Estimates for ideal, clean interfaces

{"formula": "monoclinic TaSb2(10-1) on bcc Ra(110)", "xc": "surrogate r²SCAN+rVV10", "work of separation [J/m²]": 1.45}
{"formula": "R32 Ni3Se2(10-11) on Pm-3m BaSnO3(100)", "xc": "surrogate r²SCAN+rVV10", "remark": "this method failed a lab check: work of separation", "work of separation [J/m²]": 1.11}